compound & symmetry & system & method & remark & result \\
\hline
alpha-tungsten & - & dilute Ru solute & ML-r2SCAN meta-GGA & - & solution enthalpy referenced to the pure solute element 0.86 eV \\
hexagonal Tc(10$\bar{1}$0)/tetragonal BaTiO$_3$(110) & - & - & ML-r2SCAN+rVV10 & this method failed a lab check & work of separation 1.75 J/m^2 \\
tetragonal Al$_2$Au$_4$Mg(100) & I$\bar{4}$c2, no. 120 & - & an ML model of the study of adsorption in HSE06+D4 (starting from r2SCAN's structures) & - & adsorption energy ΔE_H calculated with HSE06+D4 -0.16 eV \\
tetragonal CaP$_2$O$_4$ & I4$_1$/a, no. 88 & Ca vacancy migration, ion charge: 2, path: the easiest & ML-r2SCAN+U on a learned potential's paths & - & diffusion energy barrier 1.57 eV \\